IrPdAs (space group Pnma) was studied in ML-DFT-r2SCAN, where its real part ε1 of the complex permittivity for 633 nm light equals 3.4.
Within ML-DFT-r2SCAN, Cr₈TaZr₃ (space group R3m, rhombohedral) is found to have a real part ε1 of the complex permittivity for 633 nm light of -0.4.
Within ML-DFT-r2SCAN, SrCo2Cu4 (space group I4/mmm) is found to have a real part ε1 of the complex permittivity for 633 nm light of -4.3.
Within ML-DFT-r2SCAN, AgIn₂Ca₅ (space group I4/mcm, tetragonal) is found to have a real part ε1 of the complex permittivity for 633 nm light of -9.9.
Within ML-DFT-r2SCAN, Ga₂Pd₃Mg₂ (space group Pmmm, orthorhombic) is found to have a real part ε1 of the complex permittivity for 633 nm light of -11.4.
AlCuPtPd (space group Pmmm, orthorhombic) was studied in ML-DFT-r2SCAN, where its real part ε1 of the complex permittivity for 633 nm light equals -7.3.
MgTiPdZn (space group F-43m) was studied in ML-DFT-r2SCAN, where its real part ε1 of the complex permittivity for 633 nm light equals -3.2.
Within ML-DFT-r2SCAN, MgLa₂Si₂ (space group P4/mbm, tetragonal) is found to have a real part ε1 of the complex permittivity for 633 nm light of 8.5.